Neither calculated nor measured, every value below is a machine-learned model's estimate of what the named method would find. Some random noise has been added.

Q: What is the ML-predicted HSE06 pair binding energy for a pair of adjacent defects in Ge (Fd-3m) comprising an interstitial C atom and an interstitial O atom (remark: all defects neutral)? A: 0.4 eV.
ML-predicted HSE06 predicts the defect-pair binding energy (all species neutral, positive for attraction) for substitutional Ge on the Mo site and a vacant Mo site on neighbouring sites in monolayer MoSe2 to be 1.48 eV.
This section concerns Si at a site normally held by O and the W_i defect side by side in rutile GeO2, whose neutral binding energy (referenced to the two isolated neutral defects, positive if pairing is favoured) in ML-predicted HSE06 is 3.2 eV.
Applied to a single Ag interstitial in the interfacial region of amorphous Al0.6Nd0.4O1.5/Si(001) (remark: an idealized interface; a learned potential made the glass), ML-predicted r2SCAN gives the bulk-to-interface transfer energy (dopant energy at the best interface site minus that in the semiconductor) as -0.81 eV.
The predicted neutral binding energy (referenced to the two isolated neutral defects, positive if pairing is favoured) for Co occupying one Ge site adjacent to substitutional Fe on the Si site in SiGe (F-43m), using ML-predicted HSE06, is about 0.7 eV.
In the ML-predicted HSE06 description of a single Nb atom replacing Zn adjacent to Si occupying one O site in wurtzite ZnO, the pair stabilization energy (energy saved by combining two neutral defects into a neutral complex) is 2.6 eV.
With ML-predicted HSE06, the neutral-pair binding energy (positive when the pair is more stable than its separate neutral parts) for the Re_Si substitutional defect paired with one Pd atom in place of a host N atom at nearest-neighbour distance in Si2N2O is 1.73 eV.
Property: segregation energy (best interface site versus semiconductor bulk, negative values favour pile-up); system: the MoNi4/Si(111) interface with W at an interstitial site (remark: an idealized interface); ML-predicted r2SCAN value: -3.25 eV.
At the ML-predicted HSE06 level, the total binding energy (fully separated minus clustered, neutral charge states throughout) for a single Bi2S2V defect in silicon is 9.2 eV.
Density functional theory with ML-predicted r2SCAN puts the segregation energy per dopant atom for the Zr5Ge3 (Mn5Si3 type)/Si(001) heterointerface hosting one Ru atom in an interstitial position (remark: an idealized interface) at -2.4 eV.
The predicted interfacial work of separation for Au(001) on ZnF2(110) (rutile structure) with an amount of B equivalent to 0.92 ML trapped beneath the film (remark: not checked against measurements), using ML-predicted r2SCAN, is 0.42 J/m².
This section concerns Al(111) deposited over 4.9 atoms/nm² of O on B-ended aluminium diboride-type ZrB2(0001) (remark: not checked against measurements), whose film-substrate work of separation (including relaxation, with the impurity remaining on the surface where it is more stable) in ML-predicted r2SCAN is 1.9 J/m².
Result for a pair of adjacent defects in rutile TiO2 comprising the Fe-on-Ti substitution and one Nb atom in place of a host Ti atom (remark: all defects neutral), ML-predicted HSE06 level, pairwise binding energy: 3.0 eV.
Using ML-predicted r2SCAN, we find that the interface segregation energy (referenced to the dopant inside the semiconductor, negative if the best interface site attracts it) for the Gd3Si5 (AlB2 type with ordered vacancies)/Si(110) heterointerface hosting one Ga atom in place of a host Si atom (remark: an idealized interface) is -0.66 eV.
